Read every value below as a machine-learned estimate of what the stated method would give, not as a calculation or measurement. Some random noise has been added.

Applied to a Fe–B defect pair ($\mathrm{Fe_{Ti}}$–$\mathrm{B_{Ti}}$) in tetragonal SrTiO$_3$, surrogate DFT-HSE06 gives the association energy (> 0 is attractive) for neutral defects as 0.7 eV.
Note that the surrogate DFT-r2SCAN interfacial dopant segregation energy for the Ag interstitial sitting between the cobalt aluminide (CsCl type) film and the silicon(100) surface (remark: an idealized interface) is -1.7 eV.
For a system consisting of Mg on a host lattice site at the boundary between silicon(100) and a film of Sc2Pt (remark: an idealized interface), the surrogate DFT-r2SCAN interface segregation energy is about -3.2 eV.
Going by surrogate DFT-HSE06, the binding energy (positive if they attract) (between neutral defects) for a Pd interstitial defect paired with a Cl interstitial defect in 2H-tungsten disulfide (#194) should be 1.1 eV.
Within the surrogate DFT-r2SCAN approximation, the dopant segregation energy for an extra Ti atom between lattice sites at the interface of erbium monosilicide on silicon(110) (remark: an idealized interface) takes the value -1.0 eV.
According to surrogate r2SCAN+rVV10, the work of separation (relaxed separated slabs minus the joined interface, per unit area, with the impurity on its preferred side) for cadmium(0001) on molybdenum disilicide (110) with H at a dose of 7.6e14 cm^-2 trapped beneath the film (remark: this method has passed no lab check, and failed one on pairs that react) equals 0.95 J m-2.
Note on the iron interstitial neighboring the zinc interstitial (Feᵢ–Znᵢ) in diamond cubic Si: binding energy (positive if they attract) (between neutral defects) with surrogate DFT-HSE06 is 0.91 eV.
Density functional theory with surrogate DFT-HSE06 puts the binding energy (positive if they attract) (between neutral defects) for the F_{O}–P_{Cu} center in cuprite (Cu2O) at about 1.8 eV.
The dopant segregation energy (best interface site relative to the semiconductor interior, negative if the interface is preferred) obtained with surrogate DFT-r2SCAN for Be on the Ge sublattice sitting between the Er3Si5 film and the germanium(100) surface (remark: an idealized interface) is about -1.4 eV.
The surrogate DFT-r2SCAN value of the segregation energy (final minus initial energy as the dopant leaves the semiconductor interior for the best interface site) for substitutional Mg on the Si site at the buried interface of zinc-covered silicon(100) (remark: an idealized interface) is -2.86 eV.
